A fitted model's guesses

At the ML-r²SCAN+rVV10 level, AgGa2AsSe2 (No. 119) (at a temperature of 300 K) shows an isotopically pure lattice thermal conductivity of 1.68 W/(m K). According to ML-r²SCAN+U, RaNiScF7 (No. 15) (at a temperature of 300 K) has an isotopically pure lattice thermal conductivity of 1.65 W/(m K). At the ML-r²SCAN+rVV10 level, BaIn2P2 (No. 5) (temperature: 300) shows a mean lattice thermal conductivity with one isotope of each element at 300 K by the Boltzmann equation in r2SCAN of 3.5 W/(m K). At the ML-r²SCAN+rVV10 level, LiPb2PaS5 (No. 36) (at a temperature of 300 K) shows an isotopically pure lattice thermal conductivity of 1.03 W/(m K). According to ML-r2SCAN, AgZn2AlSe4 (No. 121) (at a temperature of 300 K) has an isotopically pure lattice thermal conductivity of 3.20 W/(m K). At the ML-r2SCAN level, AgGaCr4S8 (No. 216) (at a temperature of 300 K) shows an isotopically pure lattice thermal conductivity of 8.9 W/(m K). According to ML-r2SCAN, Sm2TeO6 (No. 15) has a mean lattice thermal conductivity with one isotope of each element at 300 K by the Boltzmann equation in r2SCAN of 4.8 W/(m K). According to ML-r2SCAN, MgGa2Se4 (Fd-3m) (at 300 K) has an isotopically pure lattice thermal conductivity of 2.77 W/(m K). At the ML-r²SCAN+rVV10 level, Pr2TiGa3SbO12 (No. 19) (temperature: 300) shows a mean lattice thermal conductivity with one isotope of each element at 300 K by the Boltzmann equation in r2SCAN of 3.4 W/(m K). At the ML-r2SCAN level, RbCuF3 (P4/mbm) (at 300 K) shows an isotopically pure lattice thermal conductivity of 2.31 W/(m K). At the ML-r2SCAN level, Hg3AsO4 (P21/c) shows a mean lattice thermal conductivity with one isotope of each element at 300 K by the Boltzmann equation in r2SCAN of 1.00 W/(m K). According to ML-r²SCAN+U, CuCrIrO6 (No. 9) (at a temperature of 300 K) has an isotopically pure lattice thermal conductivity of 6.1 W/(m K). At the ML-r2SCAN level, Cs4OsO6 (No. 167) shows a mean lattice thermal conductivity with one isotope of each element at 300 K by the Boltzmann equation in r2SCAN of 0.79 W/(m K). At the ML-r²SCAN+U level, Mg8TeRu16Se7O48 (No. 2) (at a temperature of 300 K) shows an isotopically pure lattice thermal conductivity of 5.6 W/(m K). At the ML-r2SCAN level, CsLa(SO4)2 (No. 52) (at a temperature of 300 K) shows an isotopically pure lattice thermal conductivity of 1.03 W/(m K). At the ML-r2SCAN level, Bi2BaHfO6 (No. 14) (at a temperature of 300 K) shows an isotopically pure lattice thermal conductivity of 1.28 W/(m K). According to ML-r2SCAN, Ba7Mg2Zn4Hf4O21 (No. 119) (temperature: 300) has a mean lattice thermal conductivity with one isotope of each element at 300 K by the Boltzmann equation in r2SCAN of 2.33 W/(m K). According to ML-r2SCAN, MgZn3N2F2 (No. 2) has a mean lattice thermal conductivity with one isotope of each element at 300 K by the Boltzmann equation in r2SCAN of 3.12 W/(m K). At the ML-r²SCAN+rVV10 level, CaHf2SnS6 (No. 11) (at a temperature of 300 K) shows an isotopically pure lattice thermal conductivity of 1.93 W/(m K). At the ML-r²SCAN+D4 level, Si3C2O2 (No. 115) (temperature: 300) shows a mean lattice thermal conductivity with one isotope of each element at 300 K by the Boltzmann equation in r2SCAN of 152 W/(m K). At the ML-r2SCAN level, Cs2SiTe3 (C2/m) (temperature: 300) shows a mean lattice thermal conductivity with one isotope of each element at 300 K by the Boltzmann equation in r2SCAN of 0.272 W/(m K). At the ML-r2SCAN level, MgRh2Se4 (No. 227) shows a mean lattice thermal conductivity with one isotope of each element at 300 K by the Boltzmann equation in r2SCAN of 14.2 W/(m K). At the ML-r2SCAN level, MgSiO2(TeO3) (No. 60) shows a mean lattice thermal conductivity with one isotope of each element at 300 K by the Boltzmann equation in r2SCAN of 3.7 W/(m K). According to ML-r2SCAN, Bi3TaO8 (No. 2) has a mean lattice thermal conductivity with one isotope of each element at 300 K by the Boltzmann equation in r2SCAN of 1.71 W/(m K).